Surrogate-model predictions

[ML-predicted r2SCAN+rVV10] Cu3NbSe4(110)/Bi2S3(100) interface: separation work = 0.48 J m⁻²